Machine-learning estimates, not calculations

We ran surrogate r²SCAN+rVV10 on CdCN2 (01-12) (R-3m) with a SrMg (110) (Pm-3m) overlayer (remark: this method failed a lab check: work of separation) and found that its separation work is 1.18 J m-2. When AgAlTe2 (101) (I-42d) with a Cu (111) (Fm-3m) overlayer is calculated with surrogate r²SCAN+rVV10 (remark: this method failed a lab check: work of separation), the separation work is 1.29 J m-2. When W (110)/TaN-terminated ε-TaN-structured TaN (0001) is calculated with surrogate r²SCAN+rVV10 (remark: this method has passed no lab check, and failed one on pairs that react), the ideal work of separation (W_sep) is 3.96 J m-2. When BaMoO4 (001) (I4_1/a) with a ZnAl2O4 (100) (Fd-3m) overlayer is calculated with surrogate r²SCAN+rVV10, the separation work is 1.92 J m-2. When Nb (110)/Mo-terminated MoB2 (0001) is calculated with surrogate r²SCAN+rVV10 (remark: this method has passed no lab check, and failed one on pairs that react), the ideal work of separation (W_sep) is 5.11 J m-2. When Cmcm NiB(010) on R-3m LiRhO2(10-14) is calculated with surrogate r²SCAN+rVV10 (remark: this method failed a lab check: work of separation), the separation work is 2.7 J m-2. We ran surrogate r²SCAN+rVV10 on Fm-3m Co2FeAl(100) on P4/nmm AgLaOS(001) (remark: this method failed a lab check: work of separation) and found that its separation work is 2.16 J m-2. We ran surrogate r²SCAN+rVV10 on SrZrO3 (110) (Pm-3m) with a TiS3 (001) (P2_1/m) overlayer and found that its separation work is 0.5 J m-2. We ran surrogate r²SCAN+rVV10 on Ba2MgWO6 (110) (Fm-3m) with a TaC (100) (Fm-3m) overlayer (remark: this method failed a lab check: work of separation) and found that its separation work is 1.01 J m-2. We ran surrogate r²SCAN+rVV10 on K (110)/β-gallia-structured Al2O3 (100) (remark: this method failed a lab check: a work of adhesion's change between two substrates) and found that its ideal work of separation (W_sep) is 0.42 J m-2. We ran surrogate r²SCAN+rVV10 on Mg(0001) on SrSnO3(001) (orthorhombic perovskite structure) (remark: this method failed a lab check: a work of adhesion's change between two substrates) and found that its ideal work of separation (W_sep) is 2.71 J m-2. We ran surrogate r²SCAN+rVV10 on Ga2O3 (100) (C2/m) with a Dy (10-10) (P6_3/mmc) overlayer (remark: this method failed a lab check: work of separation) and found that its separation work is 2.09 J m-2. When MgB2 (10-11) (P6/mmm) with a Co (10-11) (P6_3/mmc) overlayer is calculated with surrogate r²SCAN+rVV10, the separation work is 3.51 J m-2. When SrMoO4 (101) (I4_1/a) with a Ta2Te3 (20-1) (C2/m) overlayer is calculated with surrogate r²SCAN+rVV10 (remark: this method failed a lab check: work of separation), the separation work is 0.33 J m-2. We ran surrogate r²SCAN+rVV10 on TmIn3 (111) (Pm-3m) with a PrHg (111) (Pm-3m) overlayer and found that its separation work is 1.76 J m-2. We ran surrogate r²SCAN+rVV10 on RuAl (110)/Si-terminated Mo3Si (110) (remark: this method has passed no lab check, and failed one on pairs that react) and found that its ideal work of separation (W_sep) is 4.17 J m-2.